Estimates, from a fitted model

# ML-estimated band gap [electronvolts]; ML-estimated fusion temperature [K]; ML-estimated thermal conductivity [W/(cm K)]
Si0.46RuGe0.54: 0.19 1843 0.065
ZnHg2S2.92O0.08: 1.36 1182 0.0080
Sr(OH)S·4H2O: 4.68 610 0.0129
Na3Sb0.85Nb0.15Se3: 2.05 883 0.0068
CeMoN3: 0.98 1873 0.075
Al2Be3Ge6O18: 6.54 1805 0.076
Sc2Sn2O7: 4.73 2127 0.0326
Cs2Hg3CI8Br4: 2.62 514 0.00267
Rb0.97Cs0.03Ag5Se3: 0.80 1062 0.00214
Gd4InAsS9 (No. 41): 2.31 1438 0.0079
Cd4Sb2.94O0.06: 0.43 732 0.0092
Co2.77Bi0.23O4: 1.07 1596 0.070
Na4SrS2Cl2HO0.5: 4.19 942 0.0117
Ca0.78Pr0.22MnO3: 1.49 1933 0.0298
Ba2AsBiSe5: 1.20 1183 0.00486
Fe0.98Cu0.02F3: 3.54 1011 0.0477
Ba2Zn6Ge8Cl2O23: 4.39 1502 0.0202
GdIn8AgSe8S6: 1.59 1219 0.0099
BN0.96S0.04: 5.53 1874 1.18
Ba2ZnBr2O2: 3.81 1202 0.0133
Be0.4Cd0.6Sb: 0.64 854 0.0227
InAs0.53P0.47: 0.85 1224 0.176
InPb6ClO7: 2.68 1108 0.0105
Ge0.96Sn0.04S: 1.55 848 0.0149
Cd2Si: 0.51 854 0.074
Ge0.2Te0.6Mg0.8Se0.4: 1.71 1258 0.0096
SbI0.03F2.97: 4.94 556 0.0098
Tl4Au6O15: 1.82 1112 0.0344
Tl2ZnTe4: 0.66 780 0.0067
Ga1.64Fe0.36O3: 2.99 1752 0.077
Al0.9Ga0.1As0.5Sb0.5: 1.58 1367 0.097
Al1.8Mg0.2Si3: 0.95 1069 0.142